Please note that all values here are machine-learned estimates of the indicated method's results, not actual calculations or measurements. Some random noise has been added.

Applied to Zn_i–Ni_i in rhombohedral lanthanum aluminum oxide (R-3c, no. 167), estimated hybrid DFT (HSE06) gives the binding energy of the complex for neutral defects (isolated defects minus complex) as 1.0 eV.
The relaxed interfacial work of separation for an interface holding H impurities at 1.1e15 cm⁻² between Sb(0001) and TiSi(210) (remark: this method has passed no lab check, and failed one on pairs that react), according to estimated r²SCAN+rVV10, is 0.56 J/m2.
Estimated hybrid DFT (HSE06) | the Mn$_{\mathrm{i}}$–Nb$_{\mathrm{i}}$ center in θ-Al$_{2}$O$_{3}$ | complex binding energy (energy released on pairing) for neutral defects | about 2.9 eV
For the interface segregation energy (referenced to the dopant inside the semiconductor, negative if the best interface site attracts it) for Te substituting for Si located at the Si(111)/Hf<sub>5</sub>Si<sub>3</sub> (Mn5Si3 type) boundary (remark: an idealized interface), the estimated DFT (r2SCAN) value is about -1.2 eV.
Here the interfacial work of separation for Au(001) on VN(110) with 2.8 N atoms per square nanometre where the two meet (remark: this method has passed no lab check, and failed one on pairs that react) is given by estimated r²SCAN+rVV10 as 1.6 J/m2.
